Crystal	Symmetry	System	Functional	Remark	Result
tetragonal Ni4RuBi2	I4/mcm, #140	-	ML-r2SCAN meta-GGA	-	plasma frequency ω_p 3.1 eV
Sr5Ir2	C2/c	(20-1) surface	ML-RPBE	-	energy of hydrogen adsorption with the revised Perdew–Burke–Ernzerhof (RPBE) functional -0.6 eV
monoclinic TlAg3Se2S6	P2_1/c, #14	-	ML-r2SCAN+rVV10	-	shear modulus μ 12 GPa
Th6ReTe5	C2/m	-	ML-r2SCAN meta-GGA	-	enthalpy of formation -1.1 eV per atom
triclinic barium zinc diphosphate	P-1, #2	Li_Zn	ML-r2SCAN with HSE06 band edges	further charges may be stable	transition level ε(0/-) measured from the VBM 1.6 eV
Ta2As3Se	P-3m1	-	ML-r2SCAN meta-GGA	-	predicted E_g 0.0 eV
(110)-oriented tetragonal BaZr6TaGa2N3 surface	I4mm, #107	-	ML-r2SCAN meta-GGA	-	workfunction 2.8 eV
monoclinic K2FeGaO4	Pc, #7	-	ML-HSE06 hybrid DFT	-	predicted E_g 4.5 eV
FrIO3	R3c	-	ML-r2SCAN meta-GGA	-	static k value 8
tetragonal MnZn12Fe12Pd	P-42m, #111	-	ML-r2SCAN meta-GGA	-	enthalpy of formation 0.0 eV per atom
a-HfSiO4/crystalline Zr3HfN4 interface	-	-	ML-r2SCAN meta-GGA	a learned potential made the glass; this method failed a lab check	EWF 3.9 eV
K0.5Ag0.5SbO3/K0.5Ag0.5NbO3 interface on LaInO3(001)	-	-	an ML model of a dielectric-dependent hybrid with spin–orbit coupling	this method failed a lab check	ΔE_v (K0.5Ag0.5SbO3 relative to K0.5Ag0.5NbO3) 0.1 eV